A fitted model's guesses for possibly hypothetical materials.

ML-r2SCAN run on Ho2NiSi3 (space group Fmmm) (remark: without LO-TO splitting) finished: highest optical phonon frequency at Γ = 475 cm-1
ML-r2SCAN run on Li4Br3Cl (space group Pmn21) (remark: without LO-TO splitting) finished: highest optical phonon frequency at Γ = 400 cm-1
ML-r2SCAN+rVV10 run on monoclinic In3SbTe6 (space group P2_1/m) (remark: without LO-TO splitting) finished: highest optical phonon frequency at Γ = 182 cm-1
ML-r2SCAN+rVV10 run on monoclinic LaBi3Ge3Se3S9 (space group Cc) (remark: without LO-TO splitting) finished: highest optical phonon frequency at Γ = 399 cm-1